Estimated by a model fitted to DFT

CaFe2O4-type SrIn2O4 (001)/cubic CaO (100) junction by ML-estimated r2SCAN+rVV10 -> work of separation per unit area 1.35 J/m²
cubic HfRu (100)/fcc Pt (100) junction by ML-estimated r2SCAN+rVV10 -> work of separation per unit area 6.59 J/m²